Machine-learning estimates, not calculations

Calculations on the P2₁/c MoO₂(100)/Cmcm Zr₃AlN(001) interface with surrogate r2SCAN+rVV10 yield a work of separation W_sep of 2.73 J m⁻². Calculations on P-3m1 Co2AlSi2(0001) on Im-3m Cs(110) with surrogate r2SCAN+rVV10 yield a work of separation W_sep of 1.1 J m⁻². Calculations on the Fm3̄m HfN(100)/Fm3̄m CdF₂(110) interface with surrogate r2SCAN+rVV10 (remark: this method failed a lab check: work of separation) yield a work of separation W_sep of 2.53 J m⁻². With surrogate r2SCAN+rVV10, we obtain for Fd-3m YPt2(110) on I4/mmm NbGa3(112) a work of separation W_sep of 3.07 J m⁻². Calculations on the R3̄c InBO₃(101̄4)/P2/c ScNbO₄(010) interface with surrogate r2SCAN+rVV10 yield a work of separation W_sep of 1.04 J m⁻². Calculations on Al(001) on top of corundum-structured In₂O₃(112̄0) with surrogate r2SCAN+rVV10 (remark: this method failed a lab check: a work of adhesion's change between two substrates) yield a work of separation W_sep of 2.48 J m⁻². With surrogate r2SCAN+rVV10, we obtain for P63/mmc Er(10-11) on I4/mmm TaNi2(001) a work of separation W_sep of 3.9 J m⁻². Calculations on the P6₃/mmc Mo₂GaC(0001)/Pnma NdScO₃(100) interface with surrogate r2SCAN+rVV10 (remark: this method failed a lab check: work of separation) yield a work of separation W_sep of 2.27 J m⁻². With surrogate r2SCAN+rVV10, we obtain for the Pm3̄m FeRh(111)/I4/mcm Cr₅B₃(112) interface a work of separation W_sep of 4.81 J m⁻². Calculations on the Cmcm NiB(010)/Fm3̄m PtSn₂(110) interface with surrogate r2SCAN+rVV10 yield a work of separation W_sep of 1.87 J m⁻². Calculations on the P2₁/m Ir₄Si₅(100)/Pnma PtSi(100) interface with surrogate r2SCAN+rVV10 yield a work of separation W_sep of 3.52 J m⁻². Calculations on the Fd3̄m HfMo₂(100)/Fm3̄m CdO(100) interface with surrogate r2SCAN+rVV10 (remark: this method failed a lab check: work of separation) yield a work of separation W_sep of 3.42 J m⁻². Calculations on Ir(111) on top of WO₂(111) with surrogate r2SCAN+rVV10 (remark: this method has passed no lab check, and failed one on pairs that react) yield a work of separation W_sep of 2.59 J m⁻². Calculations on the Fdd2 Y₃Ge₅(010)/P6/mmm NbB₂(0001) interface with surrogate r2SCAN+rVV10 yield a work of separation W_sep of 3.38 J m⁻². Calculations on the Pnma Pt₃Ge₂(100)/Fd3̄m Si(111) interface with surrogate r2SCAN+rVV10 (remark: this method failed a lab check: work of separation) yield a work of separation W_sep of 3.2 J m⁻². With surrogate r2SCAN+rVV10, we obtain for the Im3̄m Fe(100)/Pm3̄m AuZn(110) interface a work of separation W_sep of 3.05 J m⁻². With surrogate r2SCAN+rVV10, we obtain for the Fm3̄m PtSn₂(111)/P6/mmm TiB₂(0001) interface a work of separation W_sep of 3.2 J m⁻². Calculations on the Cmc2₁ Si₂N₂O(010)/R3̄c CaCO₃(0001) interface with surrogate r2SCAN+rVV10 yield a work of separation W_sep of 1.65 J m⁻². With surrogate r2SCAN+rVV10, we obtain for the Pm3̄m CoGa(110)/F4̄3m ZnTe(110) interface (remark: this method failed a lab check: work of separation) a work of separation W_sep of 1.02 J m⁻². Calculations on V(110) on top of ZnAl₂O₄(001) with surrogate r2SCAN+rVV10 (remark: this method failed a lab check: a work of adhesion's change between two substrates) yield a work of separation W_sep of 1.81 J m⁻². With surrogate r2SCAN+rVV10, we obtain for the Cmcm ZrSi₂(001)/Pnma P₂O₅(100) interface (remark: this method failed a lab check: work of separation) a work of separation W_sep of 0.37 J m⁻². With surrogate r2SCAN+rVV10, we obtain for R3m InSe(0001) on R-3m TlBiTe2(0001) a work of separation W_sep of 0.21 J m⁻². With surrogate r2SCAN+rVV10, we obtain for the P6₃/mmc Ru(101̄0)/P6₃/mmc Ru₂B₃(101̄1) interface a work of separation W_sep of 5.14 J m⁻². Calculations on Ir(111) on top of TaSi₂(101̄1) with surrogate r2SCAN+rVV10 (remark: this method has passed no lab check, and failed one on pairs that react) yield a work of separation W_sep of 4.57 J m⁻². With surrogate r2SCAN+rVV10, we obtain for the P4̄3m Cu₃TaTe₄(110)/P2₁/c XeF₄(102̄) interface a work of separation W_sep of 1.52 J m⁻². Calculations on Ca(111) on Ni2B(101) (CuAl2 structure) with surrogate r2SCAN+rVV10 (remark: this method has passed no lab check, and failed one on pairs that react) yield a work of separation W_sep of 2.89 J m⁻². Calculations on the P4/mmm K₂PtCl₄(111)/Fm3̄m Ar(111) interface with surrogate r2SCAN+rVV10 yield a work of separation W_sep of 0.07 J m⁻². With surrogate r2SCAN+rVV10, we obtain for the C2/m Pt₃Si(110)/Fm3̄m Pb(110) interface a work of separation W_sep of 2.09 J m⁻². Calculations on I4/mmm ZrH2(101) on P21/c LaVO4(001) with surrogate r2SCAN+rVV10 (remark: this method failed a lab check: work of separation) yield a work of separation W_sep of 1.04 J m⁻². Calculations on the Fm3̄m PtSn₂(111)/Pnma TiB(101) interface with surrogate r2SCAN+rVV10 yield a work of separation W_sep of 2.91 J m⁻². Calculations on the P4̄m2 Ga₂AsP(100) [zincblende (110)]/Fm3̄m KF(100) interface with surrogate r2SCAN+rVV10 yield a work of separation W_sep of 0.24 J m⁻². Calculations on the P6̄2m TaN(101̄0)/Pnma Nb₂C(100) interface with surrogate r2SCAN+rVV10 yield a work of separation W_sep of 4.29 J m⁻².